Surrogate-model predictions for materials that may not exist.

ML-HSE06 + SOC run on junction between In₀.₇₅Al₀.₂₅As₀.₈₁₂₅P₀.₁₈₇₅ and InGaP (In fraction 0.875) (substrate: InP(001)) (remark: this method failed a lab check) finished: barrier height for electrons going from In₀.₇₅Al₀.₂₅As₀.₈₁₂₅P₀.₁₈₇₅ to In₀.₈₇₅Ga₀.₁₂₅P = 0.1 eV
ML-HSE06 + SOC run on junction between InAlAs (In fraction 0.125) and In₀.₂₅Al₀.₆₂₅Ga₀.₁₂₅As₀.₃₇₅Sb₀.₆₂₅ (substrate: Si₀.₂₅Ge₀.₇₅(001)) (remark: this method failed a lab check) finished: barrier height for electrons going from In₀.₁₂₅Al₀.₈₇₅As to In₀.₂₅Al₀.₆₂₅Ga₀.₁₂₅As₀.₃₇₅Sb₀.₆₂₅ = 0.0 eV
ML-HSE06 + SOC run on junction between InAlAs (In fraction 0.3125) and Cd₀.₀₆₂₅Mg₀.₉₃₇₅S₀.₈₁₂₅Te₀.₁₈₇₅ (substrate: GaSb(001)) (remark: this method failed a lab check) finished: barrier height for electrons going from In₀.₃₁₂₅Al₀.₆₈₇₅As to Cd₀.₀₆₂₅Mg₀.₉₃₇₅S₀.₈₁₂₅Te₀.₁₈₇₅ = 0.3 eV
ML-HSE06 + SOC run on junction between InAsP (P fraction 0.0625) and InAlSb (In fraction 0.125) (substrate: GaSb(110)) (remark: this method failed a lab check) finished: barrier height for electrons going from InAs₀.₉₃₇₅P₀.₀₆₂₅ to In₀.₁₂₅Al₀.₈₇₅Sb = 1.4 eV
ML-HSE06 + SOC run on junction between indium arsenide and InGaAs (In fraction 0.25) (substrate: In₀.₃₇₅Ga₀.₆₂₅Sb(001)) (remark: this method failed a lab check) finished: barrier height for electrons going from InAs to In₀.₂₅Ga₀.₇₅As = 0.0 eV
ML-HSE06 + SOC run on junction between AlGaSb (Al fraction 0.6875) and germanium (substrate: Si₀.₂₅Ge₀.₇₅(001)) (remark: this method failed a lab check) finished: barrier height for electrons going from Al₀.₆₈₇₅Ga₀.₃₁₂₅Sb to Ge = 0.1 eV
ML-HSE06 + SOC run on Zn0.25Mg0.75S0.1875Se0.8125/In0.9375Ga0.0625As0.375P0.625 on GaSb(001) (remark: this method failed a lab check) finished: barrier height for electrons going from Zn₀.₂₅Mg₀.₇₅S₀.₁₈₇₅Se₀.₈₁₂₅ to In₀.₉₃₇₅Ga₀.₀₆₂₅As₀.₃₇₅P₀.₆₂₅ = -0.9 eV
ML-HSE06 + SOC run on junction between In₀.₁₈₇₅Al₀.₁₈₇₅Ga₀.₆₂₅N and AlGaN (Al fraction 0.5) (substrate: AlN(0001)) (remark: this method failed a lab check) finished: barrier height for electrons going from In₀.₁₈₇₅Al₀.₁₈₇₅Ga₀.₆₂₅N to Al₀.₅Ga₀.₅N = 1.0 eV